Surrogate-model predictions for materials that may not exist (not first-principles results):

At the ML-DFT (r2SCAN) level, triclinic As2Ge3Na2P4Sr3 (space group P1, #1) shows an effective mass (holes) of 0.94 mₑ.
At the ML-DFT (r2SCAN) level, Al3Ru on top of HfO2, with 7 O/nm² at the interface (remark: a learned potential made the glass) shows an unrelaxed work of adhesion of 3.30 J/m2.
According to ML-r²SCAN+rVV10 with HSE06 band edges, 1L-Bi2Se3 in contact with Tl(0001) (remark: this method failed a lab check) has an electron Schottky barrier of -0.89 eV.
According to ML-HSE06 + SOC, the junction between ZnSe and InP, pseudomorphic on Al0.75Ga0.25As(110) (remark: this method failed a lab check) has a CBO (InP − ZnSe) of -0.22 eV.
According to ML-DFT (r2SCAN), monoclinic B4BaMg4O12Zn (space group C2, #5) has an εs of 8.5.
At the ML-hybrid DFT (HSE06) level, monoclinic S20Se20Ti19W19 (space group Cm, #8) shows a predicted bandgap of 0.48 eV.
According to ML-DFT (r2SCAN), rhombohedral AgGaGeO4 (space group R-3m, #166) has an isotopically pure average lattice thermal conductivity at 300 K (r2SCAN, BTE) of 5.4 W/(m·K).
According to ML-r²SCAN+rVV10, 1L-MoSSe (Se side down) in contact with Au(110) has a rigid work of separation of 0.79 J/m2.
At the ML-DFT (r2SCAN) level, BaY2Al3Ag2Au (space group Cmcm) shows a bulk resistivity at room temperature of 55 μΩ-cm.
According to ML-DFT (r2SCAN), trigonal Ga2Si7 (space group P-3m1, #164) has a predicted bandgap of 0.00 eV.
At the ML-HSE06 + SOC level, AlAs0.875P0.125/Zn0.75Mg0.25Se on GaAs(110) (remark: this method failed a lab check) shows a CBO (Zn0.75Mg0.25Se − AlAs0.875P0.125) of -0.09 eV.
At the ML-DFT (r2SCAN) level, largely disordered Rh3Al on top of SiO2 (remark: a learned potential made the glass) shows an unrelaxed work of adhesion of 0.95 J/m2.
At the ML-DFT (r2SCAN) level, orthorhombic Pd3Rh3Ta2 (space group Pmmm, #47) shows a plasma frequency ωp of 3.80 eV.
According to an ML model of a learned potential, non-crystalline Si0.46Mg0.36Sc0.18Ox has a density ρ of 2.80 g cm⁻³.
According to ML-r²SCAN+rVV10 with HSE06 band edges, hexagonal TlInS2(0001) on trigonal MgO2H2(0001) has a VBO (TlInS2 − MgO2H2) of 2.31 eV.
At the ML-DFT (r2SCAN) level, ZnIn2PbP4 (space group I-42m) shows a bulk modulus B of 65 GPa.
According to ML-DFT (r2SCAN), rhombohedral BiGa2O6Y (space group R3, #146) has a clamped-ion permittivity ε∞ computed with the r2SCAN functional of 4.95.
At the ML-r²SCAN with HSE06 band edges level, V_As in hexagonal AsBiCs4Rb2 (space group P-6m2, #187) (growth conditions giving the lowest defect formation energy) (remark: further charges may be stable) shows a defect formation energy at mid-gap of 0.14 eV.
According to ML-r²SCAN+rVV10, V_Se⁰ in rhombohedral Al2Se2Si3 (space group R-3m, #166) (Se-rich growth conditions) has a ΔEf of 3.92 eV.
According to ML-DFT (r2SCAN), SrOs(PO4)2 (space group C2/m) has an electron band mass of 11.6 mₑ.
At the ML-hybrid DFT (HSE06) level, non-crystalline Si–As–Te–S (7 at.% Si, 34 at.% As, 14 at.% Te and 45 at.% S) (remark: a learned potential made the glass) shows a predicted electronic gap not counting tail states of 2.23 eV.
According to ML-DFT (r2SCAN), trigonal Co2CuInMnSi (space group P3m1, #156) has a bulk modulus B of 140 GPa.
According to ML-r²SCAN with HSE06's shift, amorphous Ni70P30 oxynitride with 20% N (remark: a learned potential made the glass; this method failed a lab check) has a predicted optical band gap (Tauc) of 4.00 eV.
According to ML-r²SCAN+rVV10, non-crystalline Hf-Lu-La-O-N (cation ratio Hf:Lu:La = 83:12:5, N/(N+O) = 0.77) (remark: a learned potential made the glass) has a density ρ of 10.01 g cm⁻³.
At the ML-DFT (r2SCAN) level, the interchange of one Ni atom and one Mg atom in monoclinic Mg5NiO6 (space group C2/m, #12) (charge: 0) shows an energy required to interchange two atoms on nearby lattice sites of 0.32 eV.
According to ML-DFT (r2SCAN), Ni2B on AlGaN2(10-10) has an interfacial energy σ of 2.01 J/m2.
According to ML-hybrid DFT (HSE06), rhombohedral AgAs2CaLiMgO8 (space group R3m, #160) has a predicted bandgap of 4.06 eV.
According to ML-r²SCAN with HSE06 band edges, N_O in monoclinic LaNb3O9 (space group C2/m, #12) (growth conditions giving the lowest defect formation energy) (remark: further charges may be stable) has a defect formation energy at mid-gap of 2.50 eV.
At the ML-r²SCAN+rVV10 level, the VLiP2Se6 bilayer (remark: this method failed a lab check) shows a separation work of 0.249 J/m2.
According to ML-r²SCAN with HSE06 band edges, Fe on Mg's site in Mg2GaSbN4 (space group Pmn21) (remark: further charges may be stable) has a (+/0) level relative to the valence band maximum of 2.23 eV.
According to ML-DFT (r2SCAN), crystalline W3HfC4 on top of HfO2 (remark: a learned potential made the glass; this method failed a lab check) has an effective work function of 4.04 eV.
At the ML-r²SCAN+rVV10 level, non-crystalline Ge0.44Al0.39Si0.12Y0.05Ox (remark: a learned potential made the glass) shows a density ρ of 3.65 g cm⁻³.